Neural-network predictions for possibly hypothetical materials (not simulated directly).

[ML-r²SCAN with hybrid band edges] amorphous Zr0.9Zn0.1O1.9–Ge interface (remark: a learned potential made the glass; this method failed a lab check): ΔE_c (barrier for electrons) = 2.15 eV
[ML-r2SCAN meta-GGA] Pd2GaGe2 (I4/mmm, no. 139): formation energy per atom = -0.24 eV atom⁻¹
[ML-r²SCAN+rVV10] ZrS2(0001)/YOF(0001) junction (remark: this method failed a lab check): interface separation energy = 0.27 J/m2
[ML-r²SCAN with HSE06 band edges] InAs(001)–Mo2C interface (remark: this method failed a lab check): electron Schottky barrier = -0.43 eV
[ML-r2SCAN meta-GGA] BaIr2Zn (P2/m, no. 10): Drude plasma frequency = 3.29 eV
[ML-r2SCAN meta-GGA] RbMgPO3F·H2O (P21/c, no. 14) (remark: without LO-TO splitting): ω_max(Γ) = 3638 1/cm
[ML-r²SCAN+rVV10] V(110) deposited on Sn-ended Zr2SnC(0001) (remark: this method failed a lab check): work of interfacial separation per unit area = 3.56 J/m2
[ML-GW (G0W0 from r²SCAN)] Ca6As2PBr3 (C2/m, no. 12): estimated bandgap energy = 2.84 eV